Machine-learning estimates, not calculations

Compound & Symmetry & Case & Functional & Remark & Result \\
\hline
baddeleyite-type HfO2 & - & Nb on Hf's site next to P on Hf's site & ML-estimated HSE06 & shallow levels aren't counted & 0/-1 transition level relative to the CBM (downward) 1.63 eV \\
β-Ga2O3 & - & one Co atom in an interstitial position directly beside a vacancy left by a missing O atom & ML-HSE06 & shallow levels aren't counted & charge transition level (+2/+1) below the conduction band minimum 1.59 eV \\
rutile GeO2 & P42/mnm & Ca_Ge-V_Ge complex & ML-estimated HSE06 & shallow levels aren't counted & ε(-4/-5) measured down from the conduction band edge 0.95 eV \\
α-quartz SiO2 & - & yttrium replacing a silicon atom beside fluorine on the oxygen site & ML-estimated HSE06 & shallow levels aren't counted & transition level below conduction band (0/-2) 1.26 eV \\
diamond & - & K replacing a C atom next to Mg on the C site & surrogate HSE06 & shallow levels aren't counted & depth of the -1/-2 level below the CBM 1.58 eV \\
Hf0.5Zr0.5O2 in hafnia's polar orthorhombic form, with Hf and Zr in alternate (001) planes & - & substitutional Si on the Zr site immediately neighbouring an extra Cr atom between lattice sites & ML-predicted HSE06 & shallow levels aren't counted & transition level below conduction band (+1/0) 1.75 eV \\
rock-salt MgO & - & N_O substitutional defect next to Ca occupying one Mg site & ML-HSE06 & shallow levels aren't counted & transition level below conduction band (+4/+3) 6.48 eV \\
α-Al2O3 & - & single Li interstitial adjacent to a single Hf atom replacing Al & ML-HSE06 & shallow levels aren't counted & +1/0 transition level relative to the CBM (downward) 1.94 eV \\
wurtzite GaN & - & C replacing a Ga atom next to a F_i interstitial & surrogate HSE06 & shallow levels aren't counted & distance of the +2/+1 level below the conduction band 2.74 eV \\
ceria (CeO2) & - & Li_Ce-Se_O pair & ML-HSE06 & shallow levels aren't counted & depth of the +5/+3 level below the CBM 2.34 eV \\
zinc-blende GaAs & - & N on As's site next to W on Ga's site & estimated HSE06 & shallow levels aren't counted & transition level below conduction band (0/-1) 0.15 eV \\
hafnon, HfSiO4 & - & Ga at a site normally held by Hf immediately neighbouring the N_O substitutional defect & ML-HSE06 & shallow levels aren't counted & depth of the +3/+2 level below the CBM 5.71 eV \\
zircon, ZrSiO4 & - & Be interstitial as a nearest neighbour of substitutional Y on the Si site & ML-estimated HSE06 & shallow levels aren't counted & CBM-referenced depth of ε(+2/+1) 6.06 eV \\